Calculated results with some random noise added

When the B_Al-Zr_Al complex in wurtzite AlN is calculated with approximate HSE06 (remark: some electrons of B_Al–Zr_Al(-2) may be the host's own), the -1/-2 level, VBM-referenced is 5.56 eV.
We ran approximate HSE06 on F on the O sublattice directly beside the O vacancy in hexagonal La2O3 and found that its transition level above valence band (+2/+1) is 3.36 eV.
When one Mg atom in place of a host Hf atom adjacent to one Nb atom in place of a host Hf atom in monoclinic HfO2 is calculated with approximate HSE06, the -1/-2 level relative to the VBM is 4.53 eV.
We ran approximate HSE06 on a nearest-neighbor pair of Si substituting for As and Cu at a Ga site in zinc-blende GaAs (remark: Cu_Ga–Si_As can rearrange into a lower defect) and found that its ε(-1/-2) − E_V is 0.66 eV.